Estimates for ideal, clean interfaces

According to surrogate r2SCAN+rVV10, a cadmium (10-11) (P63/mmc)/molybdenum disilicide (001) (I4/mmm) stack has a work of interfacial separation of 1.53 J/m2.